Neither calculated nor measured, every value below is a machine-learned model's estimate of what the named method would find. Some random noise has been added.

For the Ir(001)/TiO2(100) (rutile structure) stack with 11.1 atoms of Cl per square nanometre between the layers (remark: this method failed a lab check: a work of adhesion's change between two substrates), we find the estimated r2SCAN+rVV10 relaxed interfacial work of separation to be 0.59 J/m².
The estimated r2SCAN+rVV10 impurity-modified work of separation for the Ba(110)/bixbyite-type Sc2O3(110) stack with F at an areal density of 5.1 nm^-2 between the layers (remark: this method failed a lab check: a work of adhesion's change between two substrates) is 1.27 J/m².
Modelling a layer of Ir(001) on a substrate of LiTaO3(10-10) (lithium niobate structure) with Cl at a dose of 4.3e14 cm^-2 sandwiched between them (remark: not checked against measurements) with estimated r2SCAN, one finds that the relaxed work of adhesion is 0.0 J/m2.
Note on Ga(010)/MgF2(110) (rutile structure) with S impurities at 3.4e14 cm⁻² between film and substrate (remark: not checked against measurements): relaxed work of adhesion with estimated r2SCAN is 0.54 J/m².
We report the estimated r2SCAN interfacial work of separation for Hf(0001) bonded to ZrO2(210) (polar orthorhombic hafnia structure) with 11.2 Ti atoms per square nanometre in between (remark: not checked against measurements) as about 2.5 J/m2.
Modelling substitutional B on the Hf site and Cr occupying one Hf site side by side in HfO2 (Pca21) (remark: all defects neutral) with estimated HSE06, one finds that the pairwise binding energy is 0.86 eV.
Evaluating the neutral-pair binding energy (positive when the pair is more stable than its separate neutral parts) for a pair of adjacent defects in SiGe (F-43m) comprising a single Hf interstitial and an extra W atom between lattice sites with estimated HSE06 gives 1.20 eV.
If estimated r2SCAN is used for substitutional B on the Si site placed at the Yb (fcc)-on-Si(001) interface (remark: an idealized interface), the resulting segregation energy (dopant energy at the best interface site minus that inside the semiconductor) is -0.6 eV.
The entry for the interface between Ce(111) and α-MoB-type MoB(110) containing 4.0e14 atoms/cm² of O (remark: not checked against measurements) records the estimated r2SCAN relaxed work of separation as 2.2 J/m2.
Within estimated r2SCAN, the relaxed separation energy per unit area for La(001) in contact with β-YF3-type YF3(010) across an interface containing 6.0e14 Cl atoms per square centimetre (remark: not checked against measurements) comes to about 0.2 J/m².
For a system consisting of a pair of adjacent defects in Hf0.5Zr0.5O2 in hafnia's polar orthorhombic form, with Hf and Zr in alternate (001) planes comprising a single Te atom replacing O and an interstitial Sc atom, the estimated HSE06 pair binding energy (neutral charge states, negative if unbound) is 0.1 eV.
For reference, the estimated r2SCAN work of adhesion (energy per area to part the interface into relaxed surfaces, leaving the impurity where the energy is lower) for the W(110)/rock salt-type NaF(001) junction incorporating O at an areal density of 14.4 nm^-2 (remark: not checked against measurements) is 0.38 J/m2.
